InxAl1−xAs (x = 0.1875)/InxGa1−xAs (x = 0.5) heterojunction, coherently strained to (001)-oriented GaAs by ML-HSE06 with spin–orbit coupling -> predicted E_g(second layer) 0.8 eV